# ML estimates for real and hypothetical materials

Calculations on NiSi(011) [Pnma]/MgSe(100) [Fm-3m] with ML-r2SCAN+rVV10 (remark: this method failed a lab check) yield a work of separation W_sep of 0.79 J/m².
With ML-r2SCAN+rVV10, we obtain for LiZn(100) [Fd-3m]/AlP(110) [F-43m] (remark: this method failed a lab check) a work of separation W_sep of 1.29 J/m².
Calculations on Mg₂SiO₄(100) [Pnma]/As₂Te₃(001) [C2/m] with ML-r2SCAN+rVV10 (remark: this method failed a lab check) yield a work of separation W_sep of 0.45 J/m².
With ML-r2SCAN+rVV10, we obtain for SiC(110) [F-43m]/Sr₂TiO₄(001) [I4/mmm] (remark: this method failed a lab check) a work of separation W_sep of 1.48 J/m².
Calculations on P63/mmc Hf2S(0001) on Imm2 SrSi6N8(010) with ML-r2SCAN+rVV10 (remark: this method failed a lab check) yield a work of separation W_sep of 3.45 J/m².
With ML-r2SCAN+rVV10, we obtain for TaB₂(10-11) [P6/mmm]/Cu(111) [Fm-3m] (remark: this method failed a lab check) a work of separation W_sep of 3.06 J/m².
Calculations on Ba₅Sb₄(100) [Cmce]/HfGeO₄(112) [I4₁/a], fit 2 with ML-r2SCAN+rVV10 (remark: this method failed a lab check) yield a work of separation W_sep of 1.82 J/m².
Calculations on Rb₂PtS₂(001) [Immm]/Hf₅Te₄(110) [I4/m] with ML-r2SCAN+rVV10 (remark: this method failed a lab check) yield a work of separation W_sep of 0.39 J/m².
With ML-r2SCAN+rVV10, we obtain for Ni₃B(001) [Pnma]/In(001) [I4/mmm] (remark: this method failed a lab check) a work of separation W_sep of 2.94 J/m².
Calculations on SrMg(111) [Pm-3m]/AgAlS₂(101) [I-42d] with ML-r2SCAN+rVV10 (remark: this method failed a lab check) yield a work of separation W_sep of 1.72 J/m².
With ML-r2SCAN+rVV10, we obtain for Ge(111) [Fd-3m]/HfMo₂(111) [Fd-3m] (remark: this method failed a lab check) a work of separation W_sep of 3.83 J/m².
Calculations on TbAs(100) [Fm-3m]/Ga₂AsP(100) [P-4m2] [zincblende (110)] with ML-r2SCAN+rVV10 (remark: this method failed a lab check) yield a work of separation W_sep of 0.70 J/m².